{"compound": "FeSi4Ru", "space_group": "Cmm2", "system": "(011) surface", "method": "ML-r2SCAN+rVV10", "E_vac − EF [eV]": 4.86}
{"compound": "Y4TeAlSi4", "space_group": "P4/m, tetragonal", "system": "(130)-oriented surface", "method": "ML-r2SCAN", "E_vac − EF [eV]": 3.69}